At the ML model of a dielectric-dependent hybrid + spin-orbit coupling level, the lead titanate/Y<sub>0.5</sub>Bi<sub>0.5</sub>Al<sub>0.25</sub>Sc<sub>0.75</sub>O<sub>3</sub> heterojunction (substrate: PrScO<sub>3</sub>(001)) (remark: this method failed a lab check) shows a VBO (PbTiO<sub>3</sub> relative to Y<sub>0.5</sub>Bi<sub>0.5</sub>Al<sub>0.25</sub>Sc<sub>0.75</sub>O<sub>3</sub>) of 0.25 eV.

At the ML model of a dielectric-dependent hybrid + spin-orbit coupling level, the SrHf<sub>x</sub>Ti<sub>1−x</sub>O<sub>3</sub> (x = 0.75)/Ba<sub>x</sub>Sr<sub>1−x</sub>ZrO<sub>3</sub> (x = 0.5) heterojunction (substrate: LaScO<sub>3</sub>(001)) (remark: this method failed a lab check) shows a VBO (SrHf<sub>0.75</sub>Ti<sub>0.25</sub>O<sub>3</sub> relative to Ba<sub>0.5</sub>Sr<sub>0.5</sub>ZrO<sub>3</sub>) of 0.22 eV.

According to an ML model of a dielectric-dependent hybrid + spin-orbit coupling, KTa0.5Sb0.5O3/Sr0.5Pb0.5HfO3 on PbHfO3(001) (remark: this method failed a lab check) has a VBO (KTa<sub>0.5</sub>Sb<sub>0.5</sub>O<sub>3</sub> relative to Sr<sub>0.5</sub>Pb<sub>0.5</sub>HfO<sub>3</sub>) of -1.06 eV.

At the ML model of a dielectric-dependent hybrid + spin-orbit coupling level, the Ca<sub>x</sub>Pb<sub>1−x</sub>ZrO<sub>3</sub> (x = 0.5)/Sr<sub>0.5</sub>Ca<sub>0.5</sub>Zr<sub>0.75</sub>Ti<sub>0.25</sub>O<sub>3</sub> heterojunction (substrate: SrSnO<sub>3</sub>(001)) (remark: this method failed a lab check) shows a VBO (Ca<sub>0.5</sub>Pb<sub>0.5</sub>ZrO<sub>3</sub> relative to Sr<sub>0.5</sub>Ca<sub>0.5</sub>Zr<sub>0.75</sub>Ti<sub>0.25</sub>O<sub>3</sub>) of 1.34 eV.

According to an ML model of a dielectric-dependent hybrid + spin-orbit coupling, the KTa<sub>x</sub>Nb<sub>1−x</sub>O<sub>3</sub> (x = 0.25)/Ba<sub>x</sub>Sr<sub>1−x</sub>TiO<sub>3</sub> (x = 0.5) heterojunction (substrate: YLuO<sub>3</sub>(001)) (remark: this method failed a lab check) has a VBO (KTa<sub>0.25</sub>Nb<sub>0.75</sub>O<sub>3</sub> relative to Ba<sub>0.5</sub>Sr<sub>0.5</sub>TiO<sub>3</sub>) of -0.16 eV.

At the ML model of a dielectric-dependent hybrid + spin-orbit coupling level, the Sr<sub>x</sub>Ca<sub>1−x</sub>SnO<sub>3</sub> (x = 0.5)/YSc<sub>x</sub>In<sub>1−x</sub>O<sub>3</sub> (x = 0.5) heterojunction (substrate: BaTiO<sub>3</sub>(001)) (remark: this method failed a lab check) shows a VBO (Sr<sub>0.5</sub>Ca<sub>0.5</sub>SnO<sub>3</sub> relative to YSc<sub>0.5</sub>In<sub>0.5</sub>O<sub>3</sub>) of -0.75 eV.

According to an ML model of a dielectric-dependent hybrid + spin-orbit coupling, β-Al1.25In0.25Ga0.5O3/β-Al0.75In0.25GaO3 on β-Ga2O3(001) (remark: this method failed a lab check) has a VBO (β-Al<sub>1.25</sub>In<sub>0.25</sub>Ga<sub>0.5</sub>O<sub>3</sub> relative to β-Al<sub>0.75</sub>In<sub>0.25</sub>GaO<sub>3</sub>) of -0.18 eV.

According to an ML model of a dielectric-dependent hybrid + spin-orbit coupling, the Sr<sub>x</sub>Pb<sub>1−x</sub>TiO<sub>3</sub> (x = 0.5)/KTa<sub>x</sub>Nb<sub>1−x</sub>O<sub>3</sub> (x = 0.5) heterojunction (substrate: SrTiO<sub>3</sub>(001)) (remark: this method failed a lab check) has a VBO (Sr<sub>0.5</sub>Pb<sub>0.5</sub>TiO<sub>3</sub> relative to KTa<sub>0.5</sub>Nb<sub>0.5</sub>O<sub>3</sub>) of 1.23 eV.